## tetragonal Mg₃ScN₃ (1 0 0) surface (space group No. 123), from the bulk band edges
ML-HSE06 results
ionization energy: 3.73 eV

## orthorhombic perovskite barium hafnium sulfide (1 0 0) surface, from the bulk band edges
ML-r²SCAN+rVV10 results
ionization energy: 6.43 eV